Surrogate-model predictions for known or invented materials (not calculations).

compound; symmetry; functional; vacuum work function [eV]
hexagonal HfZrCSb(10-10); #186; ML-r²SCAN; 3.94